Machine-learning estimates, not calculations

compound, method, remark, work of separation W_sep [J m⁻²]
tetragonal MgF2(101) with a cubic PrPt2(111) overlayer, estimated r²SCAN+rVV10, this method failed a lab check: work of separation, 1.1
hexagonal Ti3SiC2(0001) with a cubic LaH2(111) overlayer, estimated r²SCAN+rVV10, -, 2.61